Estimates for ideal, clean interfaces

hexagonal Cd(10-11)/tetragonal Sr2Nb5O9(001) interface by ML-estimated r²SCAN+rVV10 → work of interfacial separation 0.96 J/m²